# Surrogate-model predictions for known or invented materials (not simulated directly)

With ML-r²SCAN, we obtain for Er5Fe6Co9Pd (P3m1, No. 156) an ε_2 at 5 eV excluding the intraband (Drude) term of 6.5.
Calculations on Ba2SrAg6 (P6/mmm) with ML-r²SCAN yield an energy of the lowest plasmon mode of 6 eV.
Calculations on LiNiAsO4 (Cmcm, No. 63) (at T = 300 K) with ML-r2SCAN+U yield an upper cut-off frequency enclosing 90% of the integrated spectral thermal conductivity κ(ω) of 189 1/cm.
Calculations on MgRhAuIn (P4mm, No. 99) with ML-r²SCAN yield an elastic stiffness C12 of 108 GPa.
With ML-r2SCAN with spin–orbit coupling, we obtain for C2ON2 (Cmc2_1, No. 36) a r2SCAN gap with SOC of 4.4 eV.
Calculations on CaAu2Pb3 (Pmc2_1, No. 26) with ML-r²SCAN yield a DOS at the Fermi level of 0.37 per eV per atom.
With ML-r²SCAN, we obtain for Co3Zn (P31m, No. 157) a DOS at the Fermi level (SOC included) of 0.64 per eV per atom.
With ML-r2SCAN with HSE06's shift, we obtain for tellurium zinc oxide glass (Zn/(Te+Zn) = 0.28) (remark: a learned potential made the glass; this method failed a lab check) a n(633 nm) of 2.11.